## Tl5Zn10Ag3Au2Se20 (I-42m), neutral Tl vacancy, Tl-rich
ML-DFT (r2SCAN) results
E_form: 1.62 eV

## NiSi2(110)/ML TiS3 junction
ML-r2SCAN+rVV10 with HSE06 band edges results
remark: this method failed a lab check
n-SBH: 0.23 eV

## Ba1 Cs2 Se5 U1 (P2_12_12_1), (100) surface
ML-r2SCAN+rVV10 results
surface energy per unit area: 0.37 J m-2

## amorphous Ti78Y15Mo7
ML-DFT (r2SCAN) results
remark: a learned potential made the glass; the modulus is about 15% above a fully relaxed glass's
elastic modulus: 70 GPa